Machine-learning estimates, not calculations

Task: estimate the estimated HSE06 result for substitutional Pd on the C sublattice beside B in place of one C atom in 4H-SiC.
Answer: binding energy (positive if they attract) (Fermi level at the valence band's top) 1.12 eV

Task: estimate the ML-HSE06 result for the C_N-Ca_Ga pair in wurtzite GaN (remark: shallow levels aren't counted).
Answer: position of the 0/-1 level above the VBM 0.84 eV